face-centered cubic Pt(111)/tetragonal ZnSnP2(110) stack | ML-r²SCAN+rVV10 (remark: this method failed a lab check) | work of separation: 2.85 J/m²
Sr3PtBO2N [P4/nmm], (112) surface | ML-r²SCAN+rVV10 | electron work function: 2.06 eV
amorphous zirconium lanthanum oxynitride (La/(Zr+La) = 0.14, N/(N+O) = 0.41) | ML-r²SCAN+rVV10 (remark: a learned potential made the glass) | modulus of elasticity in tension: 134 GPa
FeInMoO6 [P4/nnc, #126] | ML-r²SCAN+U | CBM effective mass: 1.26 m_0
YPaSe4 [R3m, #160] | ML-r²SCAN+rVV10 | enthalpy of formation: -1.71 eV/atom
LiYGe [F-43m] | ML-DFT (r2SCAN) (remark: without LO-TO splitting) | top zone-centre optical mode: 294 cm^-1
Hf4Fe4Ag3Au [Pmn21, #31] | ML-DFT (r2SCAN) (remark: without LO-TO splitting) | top zone-centre optical mode: 266 cm^-1
ZrVC4(0 1 0) surface [P2/c, #13] | ML-DFT (r2SCAN) | γ_surf: 1.37 J/m²
SeAs2O8 [C2/m] | ML-r²SCAN+rVV10 | CBM effective mass: 0.48 m_0
Cmcm ScSi(111) on Fm-3m NiO(100) | ML-r²SCAN+rVV10 (remark: this method failed a lab check) | work of separation: 1.72 J/m²
CuBe2AlPo4 [I-42m], neutral Cu vacancy, Cu-rich | ML-r²SCAN+rVV10 | formation enthalpy: 0.01 eV
NbPF10 [P-1], Nb and P on each other's sites, charge: 0 | ML-r²SCAN+rVV10 | close anti-site pair energy: 1.18 eV
YBi2O4Cl [P-1, #2] | ML-DFT (r2SCAN) | optical dielectric constant calculated with r2SCAN: 4.84
LiBeN [P21/c, #14], Fe_Be center | ML-r²SCAN with HSE06 band edges (remark: further charges may be stable) | (+/0) thermodynamic transition level above the valence band edge: 1.84 eV
interface between FeNi and a-ZrO2 | ML-DFT (r2SCAN) (remark: a learned potential made the glass) | unrelaxed interfacial separation energy per unit area: 1.96 J/m²
SrCa2ZnF8 [P2/m, #10] | ML-r²SCAN+U | enthalpy of formation: -3.74 eV/atom